Estimated by a model fitted to DFT

Sn substituting for Hf next to interstitial Cr in baddeleyite-type HfO2 was studied in surrogate HSE06, where its binding energy in the neutral charge state equals 0.34 eV.

Within ML-predicted HSE06, the Ag_Al-N_O complex in θ-Al2O3 (C2/m) is found to have a binding energy in the neutral charge state of 1.82 eV.